# Neural-network predictions for possibly hypothetical materials (not first-principles results)

ML-r2SCAN with HSE06's shift run on amorphous Si0.44Ca0.38B0.18O1.53 (remark: a learned potential made the glass; this method failed a lab check) finished: predicted Tauc gap = 6.6 eV
ML-r2SCAN run on Pd2LaB [P6222, hexagonal] finished: phonon-limited resistivity at 300 K = 56 μΩ cm
ML-DD-RSH-CAM run on CuLa3SiSe7 [P63, hexagonal], point defect F_Se (remark: further charges may be stable) finished: transition level above valence band (+1/0) = 2.3 eV
ML-r2SCAN on a learned potential's paths run on Sr3SiO [Pm-3m, cubic], strontium vacancy diffusion, ion charge: 2, path: the easiest finished: migration barrier = 0.6 eV
ML-r2SCAN with HSE06 band edges run on Mo4BiAg2InO16 [P1, triclinic], point defect Bi_i (remark: further charges may be stable) finished: transition level above valence band (0/-1) = 2.9 eV
ML-HSE06 run on MoAlCa2O5 [Cc, monoclinic], (10-1) surface plane, from the bulk band edges finished: ionization energy = 4.0 eV
ML-r2SCAN+rVV10 run on amorphous silicon magnesium boron oxynitride (Si0.57Mg0.35B0.08O1.036N0.383) (remark: a learned potential made the glass) finished: Young's modulus = 116 GPa
ML-HSE06 run on RuCaO4 [Pbcn, orthorhombic] finished: electronic permittivity = 4.6